Zn3Co4Ir2Pd9Rh18 (P1) / ML-r2SCAN / plasma energy 3.11 eV
V₂AsN (P6₃/mmc, no. 194) / ML-r2SCAN / plasma energy 2.76 eV
La5Ir3Ga2 (I213) / ML-r2SCAN / plasma energy 1.85 eV
B2 TiRe / ML-r2SCAN / plasma energy 8.06 eV
Hf₂OsPd (P4/mmm, no. 123) / ML-r2SCAN / plasma energy 5.11 eV
La₂IrZn (P2₁/m, no. 11) / ML-r2SCAN / plasma energy 3.52 eV
Hf₄WC₄N (Fmmm, no. 69) / ML-r2SCAN+rVV10 / plasma energy 4.69 eV
TiZr2Ru2 (R-3m) / ML-r2SCAN / plasma energy 4.04 eV
Ti3SiIr2Au3 (P4/mmm) / ML-r2SCAN / r2SCAN plasma frequency 3.18 eV
BaCa₂Au₆ (Immm, no. 71) / ML-r2SCAN / plasma energy 3.91 eV
Mg5GaAl2 (Cmcm) / ML-r2SCAN / plasma energy 5.94 eV
CaAuZnIr₂ (I4/mmm, no. 139) / ML-r2SCAN / plasma energy 3.78 eV